crystal  theory  remark  static relative permittivity
a-GeO$_2$–Bi$_2$O$_3$ (82.4 mol% GeO$_2$, 17.6 mol% Bi$_2$O$_3$)  ML-r2SCAN  a learned potential made the glass  11.3
amorphous Al40Y27Hf20Ti13 oxide  ML-r2SCAN  a learned potential made the glass  15.9
amorphous Si46Cr33Y15B6 oxynitride with 69% N  ML-r2SCAN  a learned potential made the glass  13.6
a-SnO$_2$–SiO$_2$–In$_2$O$_3$–BaO (53.5 mol% SnO$_2$, 28.9 mol% SiO$_2$, 7 mol% In$_2$O$_3$, 10.7 mol% BaO)  ML-r2SCAN  a learned potential made the glass  11.4
a-B$_2$O$_3$–Al$_2$O$_3$–ZrO$_2$ (49.1 mol% B$_2$O$_3$, 36.1 mol% Al$_2$O$_3$, 14.8 mol% ZrO$_2$)  ML-r2SCAN  a learned potential made the glass  6.47
a-B$_{0.41}$Hf$_{0.34}$La$_{0.25}$O$_{0.83}$N$_{0.56}$  ML-r2SCAN  a learned potential made the glass  17.3
a-Si$_{0.6}$Nb$_{0.4}$O$_{0.54}$N$_{1.1}$  ML-r2SCAN  a learned potential made the glass  14.6
a-ZrO$_2$–SiO$_2$–La$_2$O$_3$ (51.2 mol% ZrO$_2$, 32.6 mol% SiO$_2$, 16.3 mol% La$_2$O$_3$)  ML-r2SCAN  a learned potential made the glass  17.7
amorphous Si61N13H26 at 2.211 g/cm³  ML-r2SCAN  a learned potential made the glass  12.3
a-Nb$_2$O$_5$–HfO$_2$–Y$_2$O$_3$ (33.1 mol% Nb$_2$O$_5$, 52.9 mol% HfO$_2$, 14 mol% Y$_2$O$_3$)  ML-r2SCAN  a learned potential made the glass  20.7
amorphous Sr97Fe3 oxide  ML-r2SCAN  a learned potential made the glass  13.8
a-Ge$_{0.75}$Lu$_{0.25}$O$_{0.48}$N$_{0.93}$  ML-r2SCAN  a learned potential made the glass  13.3
a-HfO$_2$–Y$_2$O$_3$–ZrO$_2$ (63.2 mol% HfO$_2$, 17 mol% Y$_2$O$_3$, 19.9 mol% ZrO$_2$)  ML-r2SCAN  a learned potential made the glass  20.2
a-Zr$_{0.37}$Y$_{0.36}$Hf$_{0.27}$O$_{1.13}$N$_{0.46}$  ML-r2SCAN  a learned potential made the glass  23.4
a-Al$_{52}$N$_{48}$ (at.%, 2.854 g/cm3)  ML-r2SCAN  a learned potential made the glass  8.8
a-In$_2$O$_3$–SnO$_2$–HfO$_2$–WO$_3$ (44.9 mol% In$_2$O$_3$, 31.9 mol% SnO$_2$, 17.4 mol% HfO$_2$, 5.8 mol% WO$_3$)  ML-r2SCAN  a learned potential made the glass  16.7
amorphous Ta66Mo34 oxide  ML-r2SCAN  a learned potential made the glass  17.9
amorphous Si62Al23Ti15 oxynitride with 32% N  ML-r2SCAN  a learned potential made the glass  8.1
a-ZnO-In$_2$O$_3$-Ga$_2$O$_3$ (molar ratio 58.2:24.1:17.7)  ML-r2SCAN  a learned potential made the glass  13.8
amorphous Sn52In28Al20 oxide  ML-r2SCAN  a learned potential made the glass  14.1
amorphous Zr50Ti21Y18Si11 oxide  ML-r2SCAN  a learned potential made the glass  20.6
amorphous Zn68Ge18In14 oxide  ML-r2SCAN  a learned potential made the glass  12.4
amorphous Sb53B47 oxide  ML-r2SCAN  a learned potential made the glass  10.1
a-La$_2$O$_3$–Bi$_2$O$_3$–Ga$_2$O$_3$ (65 mol% La$_2$O$_3$, 22 mol% Bi$_2$O$_3$, 13 mol% Ga$_2$O$_3$)  ML-r2SCAN  a learned potential made the glass  23.3
amorphous Sc46Zn28Al26 oxide  ML-r2SCAN  a learned potential made the glass  15.1
a-In$_2$O$_3$–TeO$_2$ (68.1 mol% In$_2$O$_3$, 31.9 mol% TeO$_2$)  ML-r2SCAN  a learned potential made the glass  16.8
a-SiO$_2$–Y$_2$O$_3$–ZrO$_2$ (85.6 mol% SiO$_2$, 7 mol% Y$_2$O$_3$, 7.5 mol% ZrO$_2$)  ML-r2SCAN  a learned potential made the glass  5.79
a-Al$_{0.79}$Ba$_{0.13}$Sr$_{0.08}$O$_{0.21}$N$_{0.79}$  ML-r2SCAN  a learned potential made the glass  11.5
a-Ge$_{11}$Sb$_{41}$Te$_{48}$ (at.%)  ML-r2SCAN  a learned potential made the glass  41.8
amorphous Si92Co8 oxynitride with 44% N  ML-r2SCAN  a learned potential made the glass  6.31
a-Si$_{61}$As$_9$Se$_{30}$ (at.%)  ML-r2SCAN  a learned potential made the glass  10.3
a-SiO$_2$–MgO–B$_2$O$_3$ (80.2 mol% SiO$_2$, 15.6 mol% MgO, 4.2 mol% B$_2$O$_3$)  ML-r2SCAN  a learned potential made the glass  4.53